At the ML-r2SCAN level, intermetallic Zr4Cu2In5 [No. 12] shows a shear modulus G of 53 GPa.
According to ML-RPBE, the (20-21) surface of HoCuSi [P63/mmc] has a RPBE ΔE_ads(*H) of -0.9 eV.
According to ML-r2SCAN+rVV10, Pt(111) on ZrN(110) (rock salt structure) (remark: this method failed a lab check) has an ideal work of separation of 4.2 J/m².
At the ML-r2SCAN+rVV10 with HSE06 band edges level, a Cl_Se center in magnesium zinc selenide (MgZnSe2) [No. 33] (growth conditions most conducive to defect formation) (remark: further charges may be stable) shows a formation energy ΔE_f with the Fermi level at the center of the bandgap of 0.4 eV.